Q: What does ML-DFT-HSE06 give for the (101) surface of Li5AuO4 (I-4) (from the bulk band edges)?
A: The E_vac − E_VBM is 5.43 eV.

Task: estimate the ML-DFT-HSE06 result for the (100) surface of Ca3C3Se (P1) (from the bulk band edges).
Answer: E_vac − E_VBM 3.30 eV